Estimates from a network trained on simulations for known or invented materials (not calculations):

ML-DFT (r2SCAN) run on RaCCl (space group C2/m, #12), (111)-oriented surface finished: predicted Eg(surface) = 3.43 eV
ML-DFT (r2SCAN) run on Ca2Rh3IrP4 (space group P-4m2, #115) finished: ε2^inter(3 eV) = 8.9